Estimates from a network trained on simulations:

Q: What does ML-r2SCAN meta-GGA give for the (001) surface of zinc zirconate (ZnZrO3) [Cmme, orthorhombic]?
A: The valence band maximum below the vacuum level is 6.5 eV.

Task: estimate the ML model of a dielectric-dependent hybrid + SOC result for the β-Al1.25In0.25Ga0.5O3/β-Al0.5In0.25Ga1.25O3 heterojunction on a (010) β-Ga2O3 substrate (remark: this method failed a lab check).
Answer: conduction band offset (second layer relative to the first layer) -0.5 eV